Estimates, from a fitted model

# ML-estimated band gap [electronvolts]; ML-estimated enthalpy of formation [eV/atom]
K3V2AsS11 (space group Cc): 1.70, -0.8
Cs₂Sb₂Bi₂Se₉: 1.01, -0.52
Bi₄BrO₄F₃: 3.21, -1.7
Li₃VH₁₂Cl₀.₀₄O₉.₉₆: 4.40, -1.5
K₆Nb₂S₂₅Ta₂: 1.97, -0.9
Hf₀.₆Ge₀.₄O₂: 5.56, -3.1
KYbO₂: 4.47, -3.0
Al0.3Sn0.7O2: 4.24, -2.3